Surrogate-model predictions for known or invented materials (not calculations).

Calculations on W(110) on a Sr2TiO4(001) (K2NiF4 type) substrate with ML-r2SCAN+rVV10 with HSE06 band edges yield a Schottky barrier Φn of -0.19 eV.
Calculations on Al(111) on a BaWO4(001) (scheelite type) substrate with ML-r2SCAN+rVV10 with HSE06 band edges yield a Schottky barrier Φn of 1.36 eV.
Calculations on Sb(0001) on a TeO2(100) (paratellurite type) substrate with ML-r2SCAN+rVV10 with HSE06 band edges yield a Schottky barrier Φn of 1.94 eV.
Calculations on NiAl(110) on a BeO(11−20) (wurtzite type) substrate with ML-r2SCAN+rVV10 with HSE06 band edges yield a Schottky barrier Φn of 4.97 eV.
Calculations on RuAl(110) on a LiCl(110) (rock salt type) substrate with ML-r2SCAN+rVV10 with HSE06 band edges yield a Schottky barrier Φn of 3.60 eV.
With ML-r2SCAN+rVV10 with HSE06 band edges, we obtain for NiAl(110) on a Mg-ended KMgF3(001) (cubic perovskite type) substrate a Schottky barrier Φn of 4.27 eV.
Calculations on TiN(001) on a La2SiO5(−101) (X1 oxyorthosilicate type) substrate with ML-r2SCAN+rVV10 with HSE06 band edges yield a Schottky barrier Φn of 1.77 eV.
With ML-r2SCAN+rVV10 with HSE06 band edges, we obtain for Re(0001) on a Na2O(111) (antifluorite type) substrate a Schottky barrier Φn of 2.60 eV.
With ML-r2SCAN+rVV10 with HSE06 band edges, we obtain for Rh(001) on a SnO(001) (litharge type) substrate a Schottky barrier Φn of 0.06 eV.
Calculations on Pb(001) on CdF2(111) (fluorite structure) with ML-r2SCAN+rVV10 with HSE06 band edges yield a Schottky barrier Φn of 0.20 eV.
With ML-r2SCAN+rVV10 with HSE06 band edges, we obtain for Pd(001) on a BiOCl(001) (matlockite type) substrate a Schottky barrier Φn of 0.13 eV.
Calculations on Rh(001) on a BeAl2O4(101) (olivine type) substrate with ML-r2SCAN+rVV10 with HSE06 band edges yield a Schottky barrier Φn of 4.92 eV.